Estimates, from a fitted model

# ML-estimated electron effective mass [m₀]; ML-estimated bulk modulus [gigapascals]
GeSb, 0.199 40.8
NiS1.2Se0.8, 1.58 83
cubic MnCr2Se4 [Fd-3m], 0.86 73
ordered In0.75Ga0.25N, 0.080 142
Zn3.94Cd0.06Se4, 0.142 63
Ge0.31Pb0.69O, 0.400 34.7
Cd2Si, 0.155 63
Mg2Si0.92Ge0.08, 0.366 55
Mg3Sb1.97Te0.03, 0.277 39.1
Ag0.02Cd0.98Te, 0.097 40.4
AsI4SbTe, 0.363 15.8
Zn3.63Hg0.37Se4, 0.126 62
monoclinic V2PbO7 [C2/c], 1.28 54
GaAs0.9Bi0.1, 0.0396 73
Ca2PBr, 0.475 38.6
ordered MgS0.5Se0.5, 0.358 66